Please note that all values here are machine-learned estimates of the indicated method's results, not actual calculations or measurements. Some random noise has been added.

For the segregation energy (best interface site versus semiconductor bulk, negative values favour pile-up) for a single molybdenum interstitial at the interface of SiGe (110) with an overlayer of YSi (remark: an idealized interface), the surrogate r²SCAN value is about -1.7 eV.
The predicted impurity-modified work of separation for a layer of Ir (111) on a substrate of anti-CdI2-type Ta2C (0001) with 3/4 ML of boron sandwiched between them (remark: this method has passed no lab check, and failed one on pairs that react), using surrogate r²SCAN+rVV10, is about 5.4 J/m2.
When the H–C complex (H_{i}–C_{Ge}) in diamond-cubic Ge is treated with surrogate HSE, the binding energy (positive if they attract) (between neutral defects) is 1.7 eV.
The binding energy (positive if they attract) (between neutral defects) that surrogate HSE assigns to a complex of an In-site vacancy and Mn at an interstitial site (V_In–Mn_i) in CuAu-type InGaAs2 (an ordered alloy) is 3.9 eV.
The entry for silicon-site silver complexed with interstitial niobium in zinc-blende GeSi (long-range-ordered alloy) records the surrogate HSE binding energy Eb for neutral pair from neutral constituents (positive = bound) as about 2.11 eV.
The binding energy Eb for neutral defects (energy released on pairing) obtained with surrogate HSE for Bi on Si's site next to interstitial Mo in 3C-SiC (F-43m) is 0.6 eV.
We report the surrogate r²SCAN segregation energy (final minus initial energy as the dopant leaves the semiconductor interior for the best interface site) for carbon occupying one Si site at the Si (111) face beneath a layer of Nb3Ge (remark: an idealized interface) as -0.41 eV.
In the surrogate HSE description of a Ti interstitial complexed with a Li-for-Al substitution in alpha-Al₂O₃ (R-3c), the association energy (> 0 is attractive) for neutral defects is 10.2 eV.
Modelling a vacancy decorated with two Ga and two Sn on adjacent substitutional sites in diamond cubic Si (Fd-3m) (remark: all defects neutral) with surrogate HSE, one finds that the total binding energy is 4.7 eV.
For the relaxed separation energy per unit area for Ir (111) in contact with rutile-type OsO2 (110) across an interface containing sulfur at an areal density of 10.0 nm^-2 (remark: this method has passed no lab check, and failed one on pairs that react), the surrogate r²SCAN+rVV10 value is about 1.4 J/m2.
Surrogate r²SCAN | W (110) deposited over 13.7 atoms of carbon per square nanometre on HfO2 (-111) (baddeleyite type) (remark: not checked against measurements) | relaxed work of adhesion | about 0.03 J/m2
Surrogate r²SCAN | the nickel interstitial where NbCrN meets Si (001) (remark: an idealized interface) | interfacial segregation energy | -2.03 eV
Density functional theory with surrogate HSE puts the complex binding energy (neutral defects, energy cost of separating the pair) for the Ag(Sc)–C(O) complex in cubic Sc2O3 (Ia-3, cubic) at about 2.50 eV.
Surrogate HSE puts the E_b (> 0 is attractive) for neutral pair from neutral constituents for a defect pair of a Li interstitial defect and a substitutional Mg atom in germanium at 1.2 eV.
Going by surrogate r²SCAN, the segregation energy per dopant atom for phosphorus on a host lattice site at the buried interface of Os-covered Si (001) (remark: an idealized interface) should be -0.79 eV.
Modelling a complex of an interstitial Cu atom and an interstitial Ni atom (Cu$_{\mathrm{i}}$–Ni$_{\mathrm{i}}$) in cubic indium sesquioxide with surrogate HSE, one finds that the E$_{bind}$ (energy cost of separating the pair) for neutral pair from neutral constituents is 0.2 eV.
